All values below are estimates from a machine-learned model of what the named method would give, not calculations or measurements. Some random noise has been added.

When the silicon-tungsten pair (Si_Ga–W_Ga) in zinc-blende gallium antimonide (F-43m) is treated with estimated hybrid DFT (HSE06), the association energy (energy cost of separating the pair) for neutral pair from neutral constituents is about 0.5 eV.
Method: estimated hybrid DFT (HSE06); property: binding energy (positive if they attract) (between neutral defects); structure: a B–Na defect pair (B_Ga–Na_i) in beta-Ga2O3 (C2/m); value: 2.1 eV.
Estimated r2SCAN+rVV10 relaxed adhesion energy (work per area to split the interface, minimized over which surface keeps the impurity) for the interface between Co(0001) and Ti-terminated Ti5Si3(0001) (Mn5Si3 structure) containing H at a dose of 1.0e15 cm^-2 (remark: this method has passed no lab check, and failed one on pairs that react): 2.62 J/m2.
In the estimated DFT (r2SCAN) description of an overlayer of RuAl(110) on Al2O3(100) (β-gallia structure) with a sheet density of 5.1e14 P atoms per cm² at the buried interface (remark: not checked against measurements), the relaxed work of separation (impurity left on the energetically preferred surface) is 0.06 J/m2.
As for Hf on Ge's site next to S on Ge's site in zinc-blende SiGe (F-43m, an ordered alloy), the association energy (positive means attraction) for neutral pair from neutral constituents with estimated hybrid DFT (HSE06) comes out at 0.9 eV.
In the case of a Cr(Ge)-Sc(Si) pair in zinc-blende Si0.5Ge0.5 (ordered alloy), the E_b for neutral pair from neutral constituents (positive = bound) from estimated hybrid DFT (HSE06) is about 1.8 eV.
The estimated DFT (r2SCAN) data give the relaxed work of adhesion for W-terminated W2B(001) (CuAl2 structure) covered first with 13.5 atoms/nm² of Cl and then with Sn(100) (remark: not checked against measurements) as 0.4 J/m2.
The film-substrate work of separation (including relaxation, with the impurity remaining on the surface where it is more stable) for Ti-terminated Ti2AlC(0001) (211 MAX structure) covered first with O at 4.7 atoms per nm² and then with Ag(111) (remark: not checked against measurements), according to estimated DFT (r2SCAN), is 1.27 J/m2.
Result for the Ni_i defect at the junction of Gd3Si5 and SiGe(110) (remark: an idealized interface), estimated DFT (r2SCAN) level, interface segregation energy (lowest-energy interface site minus semiconductor bulk site): about -2.9 eV.
